Surrogate-model predictions

Task: estimate the ML-predicted HSE06 result for a complex of Mo substituting for Ga and a H atom at an interstitial site in monoclinic Ga2O3.
Answer: neutral-state association energy 0.1 eV